Neural-network predictions for known or invented materials (not simulated directly):

With ML-DFT (r2SCAN), we obtain for CoAl on GaN(000-1) an interface energy of 1.11 J m-2.

With ML-DFT (r2SCAN), we obtain for the Ta₂B–AlSb (110) interface an interface energy of 1.48 J m-2.

Calculations on the Cd–AlN (0001̄) interface with ML-DFT (r2SCAN) yield an interface energy of 1.74 J m-2.

Calculations on the HfGe₂–InAlAs₂ (110) interface with ML-DFT (r2SCAN) yield an interface energy of 0.62 J m-2.

With ML-DFT (r2SCAN), we obtain for the YZn₃–β-Ga₂O₃ (100) interface an interface energy of -2.69 J m-2.

With ML-DFT (r2SCAN), we obtain for the TiCr₂–diamond (110) interface an interface energy of 2.98 J m-2.

Calculations on PdH on GaP(110) with ML-DFT (r2SCAN) yield an interface energy of -0.05 J m-2.

Calculations on the ScAs–ZnS (110) interface with ML-DFT (r2SCAN) yield an interface energy of -0.18 J m-2.

With ML-DFT (r2SCAN), we obtain for the Ti₅Ge₃–BP (001) interface an interface energy of 1.13 J m-2.

With ML-DFT (r2SCAN), we obtain for the LaRh₂–In₂AsP (001) interface an interface energy of -0.45 J m-2.

With ML-DFT (r2SCAN), we obtain for the Zr₃Ga₂–AlGaN₂ (101̄0) interface an interface energy of 0.21 J m-2.

Calculations on the In–SiGe (100) interface with ML-DFT (r2SCAN) yield an interface energy of 0.52 J m-2.

Calculations on the TaGe₂–Ge (110) interface with ML-DFT (r2SCAN) yield an interface energy of 1.17 J m-2.

With ML-DFT (r2SCAN), we obtain for the Nb₃Sn–AlGaN₂ (0001) interface an interface energy of 0.61 J m-2.

With ML-DFT (r2SCAN), we obtain for the Fe–BAs (110) interface an interface energy of 3.61 J m-2.

With ML-DFT (r2SCAN), we obtain for Mg on GaSb(110) an interface energy of 0.02 J m-2.

With ML-DFT (r2SCAN), we obtain for the Y₃Ge₅–diamond (100) interface an interface energy of 3.78 J m-2.

With ML-DFT (r2SCAN), we obtain for BeCo on 4H-SiC(000-1) an interface energy of 1.13 J m-2.

With ML-DFT (r2SCAN), we obtain for VPt2 on ZnO(0001) an interface energy of 0.68 J m-2.

Calculations on Mg2Au on Ga2AsP(110) with ML-DFT (r2SCAN) yield an interface energy of 0.61 J m-2.

With ML-DFT (r2SCAN), we obtain for ScGa2 on AlGaSb2(110) an interface energy of 0.66 J m-2.

Calculations on the ReSi–4H-SiC (0001̄) interface with ML-DFT (r2SCAN) yield an interface energy of 1.94 J m-2.

With ML-DFT (r2SCAN), we obtain for the TiIr₃–6H-SiC (0001̄) interface an interface energy of 1.25 J m-2.

Calculations on the RhIn–AlGaN₂ (101̄0) interface with ML-DFT (r2SCAN) yield an interface energy of 1.97 J m-2.

Calculations on the RhSn₂–Si (100) interface, with In segregation with ML-DFT (r2SCAN) yield an interface energy of 0.75 J m-2.

With ML-DFT (r2SCAN), we obtain for the ZrIr₃–3C-SiC (100) interface an interface energy of 1.69 J m-2.

With ML-DFT (r2SCAN), we obtain for the Sc₃Si₅–ZnO (0001) interface an interface energy of -4.64 J m-2.

Calculations on the ZrVSi–AlN (101̄0) interface with ML-DFT (r2SCAN) yield an interface energy of 2.03 J m-2.

Calculations on the Mo₃Si–Ge (111) interface with ML-DFT (r2SCAN) yield an interface energy of 1.43 J m-2.

With ML-DFT (r2SCAN), we obtain for the Ni₂Ga₃–InP (100) interface an interface energy of 0.97 J m-2.

Calculations on the Mo₈P₅–GaN (0001) interface with ML-DFT (r2SCAN) yield an interface energy of 1.77 J m-2.

With ML-DFT (r2SCAN), we obtain for Ca2In on c-BN(001) an interface energy of 3.05 J m-2.